Estimates from a network trained on simulations for materials that may not exist (not first-principles results):

ML-r2SCAN+U and HSE06 gives Ba7F34Fe6Se [C2/m] a low-frequency dielectric constant of 11. ML-r2SCAN and r2SCAN+rVV10 predicts that In8Si3GeTe4 [I4/mcm] has a low-frequency dielectric constant of 25. ML-r2SCAN and r2SCAN+rVV10 gives ClOTl [Pmmn] a low-frequency dielectric constant of 12. ML-DFT (r2SCAN) gives ClNTh [P4/nmm] a low-frequency dielectric constant of 22. ML-r2SCAN and r2SCAN+rVV10 predicts that SSeSr4Te2 [Cmc2_1] has a low-frequency dielectric constant of 11. ML-r2SCAN+U, with HSE06's ε∞ predicts that O8SbTaV2 [P1] has a low-frequency dielectric constant of 23. ML-DFT (r2SCAN) predicts that InAl7N8 [Cm] has a low-frequency dielectric constant of 9. ML-DFT (r2SCAN) gives Ge3HfO9Tl2 [P6_3/m] a low-frequency dielectric constant of 19. ML-DFT (r2SCAN) gives InKO2 [Pna2_1] a low-frequency dielectric constant of 8. ML-DFT (r2SCAN) predicts that GaLi3N4Y2 [P-3m1] has a low-frequency dielectric constant of 24. ML-DFT (r2SCAN) gives CuSe3TlZr [Cmcm] a low-frequency dielectric constant of 60. ML-DFT (r2SCAN) predicts that Al2Mg4Te7 [P2_1] has a low-frequency dielectric constant of 8. ML-r2SCANh gives ordered Mg0.25Cd0.75O [P-43m] a low-frequency dielectric constant of 9. ML-r2SCANh predicts that CF18N2NiTi2V2 [P-1] has a low-frequency dielectric constant of 5.6. ML-DFT (r2SCAN) gives Ag3As4Cu5O15Sr [P4/nbm] a low-frequency dielectric constant of 10. ML-r2SCAN and r2SCAN+rVV10 gives Rb3LiTa4Te8 [C2/m] a low-frequency dielectric constant of 17. ML-DFT (r2SCAN) gives As3OSr3Ta [Pnma] a low-frequency dielectric constant of 12. ML-r2SCAN and r2SCAN+rVV10 gives Cs2Hg3I8·H2O [Cm] a low-frequency dielectric constant of 9. ML-DFT (r2SCAN) predicts that AsLiO4Zn [I-4] has a low-frequency dielectric constant of 6.1. ML-DFT (r2SCAN) gives SrCaMgP2 [P3m1] a low-frequency dielectric constant of 14. ML-DFT (r2SCAN) gives Eu2FeH6 [Fm-3m] a low-frequency dielectric constant of 12. ML-r2SCAN and HSE06 predicts that MoSiP2S [P3m1] has a low-frequency dielectric constant of 11. ML-DFT (r2SCAN) gives AcOCl [P4/nmm] a low-frequency dielectric constant of 14. ML-r2SCAN+rVV10 and HSE06 gives CuSn(NH3)2(OH)6 [P-1] a low-frequency dielectric constant of 5.7. ML-r2SCAN+U, with HSE06's ε∞ gives FeO11PbV5 [Cmc2_1] a low-frequency dielectric constant of 25. ML-r2SCAN+U and HSE06 predicts that MgNi4O8 [Imm2] has a low-frequency dielectric constant of 10. ML-r2SCAN+U and HSE06 predicts that Mg2CoO4 [P4122] has a low-frequency dielectric constant of 9. ML-r2SCAN and r2SCAN+rVV10 predicts that Br2F3H15O5 [Cmcm] has a low-frequency dielectric constant of 5.7. ML-r2SCAN and r2SCAN+rVV10 predicts that Sc2Te3 [R-3m] has a low-frequency dielectric constant of 20. ML-DFT (r2SCAN) predicts that O5PSb [C2/c] has a low-frequency dielectric constant of 7. ML-r2SCAN and r2SCAN+rVV10 predicts that KSnI3 [Pnma] has a low-frequency dielectric constant of 19. ML-r2SCAN and HSE06 predicts that CuF6Zr [P-1] has a low-frequency dielectric constant of 7.